Estimates, from a fitted model

Columns: ML-estimated coefficient of linear thermal expansion [10⁻⁶/K]; ML-estimated volume per atom [Å³]
CrNiCoMn (space group Fm-3m, #225) is 15, 11.9
MoMg3N4 is 8.0, 12.8
Na9In3Ni3Sb8 is 26, 26
Gd0.94Dy0.06 is 12, 33
Ti3Ge0.95Sn0.05C2 is 8, 12.3
Ni0.53Zn0.47O is 12, 9.6
InCo2C is 11, 11.6
Al1.99Co0.01SiO5 is 7.7, 10.2
Ta4O5 is 5.9, 11.7
GaInTeO6 (space group P-31c, #163) is 6.5, 11.4
FeY3O6 is 9, 13.3
TiC0.873N0.097 is 8, 10.5
Bi6S2O15 is 12, 14.6
LaCr0.69Dy0.31O3 is 9, 12.8
YCl2.94Br0.06 (space group C2/m, #12) is 21, 31
Ba3.85Sr0.15As2.6 is 18, 36
Ca4NdBi3O10 is 11, 16.0
Sr2GeO4 (space group Fd-3m, #227) is 10, 13.6
W2KCs3S8 is 32, 32
Ir2Cd2O7 is 5.7, 11.8
Al3O4 is 6.0, 8.6
ZnN2 (space group I4/mmm) is 13, 13.0
BaCo2GeS6 is 12, 21
LaCr0.92Mg0.08O3 (space group Pnma, #62) is 9, 11.7